Estimated by a model fitted to DFT

[estimated r2SCAN+rVV10] Fm-3m Ir(110) on Pnma ZrGe(001): work of separation per unit area = 4.5 J/m^2
[estimated r2SCAN+rVV10] Fm-3m Ag(110) on I4/mmm TiH2(101): work of separation per unit area = 1.6 J/m^2
[estimated r2SCAN+rVV10] Be(0001) on TaC(110) (rock salt structure) (remark: this method has passed no lab check, and failed one on pairs that react): interface separation energy = 4 J/m^2
[estimated r2SCAN+rVV10] AuSn₄(010) [Ccce] on top of PbS(100) [Fm3̄m] (remark: this method failed a lab check: work of separation): work of separation per unit area = 0.5 J/m^2